These calculated values have been blurred a little, so none is exact

According to approximate HSE06, a single Si vacancy directly beside substitutional Mg on the Si site in 4H-SiC (remark: Mg_Si–v_Si(-3) can rearrange into a lower defect; Mg_Si–v_Si(-4) may not be converged; Mg_Si–v_Si can rearrange into a lower defect) has a transition level for -3/-4 relative to the VBM of 2.95 eV.